Estimated by a model fitted to DFT

zinc-blende cadmium telluride (F-43m, No. 216), W interstitial migration, +1 charge state
functional: estimated r²SCAN
migration barrier: 0.81 eV